Properties predicted by machine learning for possibly hypothetical materials (not first-principles results)

Calculations on RbAgB2Br8 (P-3) with ML-r²SCAN+rVV10 shifted to the HSE06 gap yield a refractive index perpendicular to the c axis at 589 nm of 1.91.